Learned estimates of DFT results (not calculations).

Formula & Space group & Theory & Estimated band gap [eV] \\
\hline
BaSO$_{3}$ & Pnma & ML-HSE06 & 6.06 \\
CuMgP & P3m1 & ML-HSE06 & 0.30 \\
C4H5ON2Br & P-1 & ML-HSE06 & 3.99 \\
C$_{7}$H$_{16}$NNbTi & P2$_{1}$/m & ML-HSE06 & 3.01 \\
Y5AsN3 & R3m & ML-HSE06 & 0.00 \\
Be$_{2}$Sn$_{5}$Ge$_{2}$Se$_{6}$ & R3c & ML-HSE06 & 0.62 \\
La$_{2}$Sc$_{4}$Sb$_{3}$P$_{3}$ & P3m1 & ML-HSE06 & 0.00 \\
Y$_{2}$H$_{4}$Se & P4$_{2}$/mcm & ML-HSE06 & 1.64 \\
Ba$_{4}$Sb$_{2}$Te & Pbam & ML-HSE06 & 1.16 \\
Zn$_{2}$Cd$_{3}$HgSe$_{6}$ & P2$_{1}$ & ML-HSEsol & 1.48 \\
RaZr(CoO$_{3}$)$_{2}$ & R$\bar{3}$c & ML-DD-r2SCANH with spin-orbit coupling & 3.74 \\
Tl$_{2}$ZrCl$_{5}$F & I4mm & ML-HSE06 & 4.32 \\
RbNaMg$_{2}$H$_{2}$F$_{4}$ & Cc & ML-HSE06 & 6.42 \\
YMgSi & P$\bar{6}$2m & ML-HSE06 with spin-orbit coupling & 0.00 \\
Ba$_{4}$Bi$_{6}$Se$_{4}$O$_{11}$ & P2$_{1}$ & ML-HSE06 & 1.49 \\
In5Sb3Te3 & P212121 & ML-G0W0 with spin-orbit coupling & 0.69 \\
CsLi$_{2}$BaCl$_{5}$ & P4/mmm & ML-HSE06 & 6.22 \\
Li$_{7}$HfNbWO$_{10}$ & P$\bar{3}$m1 & ML-HSE06 & 1.10 \\
C$_{20}$H$_{24}$N$_{6}$NiO$_{4}$ & P$\bar{1}$ & ML-HSE06 & 3.74 \\
K$_{3}$La$_{6}$ZnSi$_{2}$S$_{41}$ & P4$_{3}$ & ML-HSE06 & 0.98 \\
La$_{2}$Y$_{3}$Si$_{4}$ & P2$_{1}$/c & ML-HSE06 & 0.00 \\
Sc$_{3}$InSe$_{6}$ & C222 & ML-HSE06 & 1.47 \\
Ni2Cu4Pd3 & Pnnm & ML-HSE06 & 0.00 \\
Tl$_{2}$CeBr$_{6}$ & R$\bar{3}$ & ML-HSE06 & 2.28 \\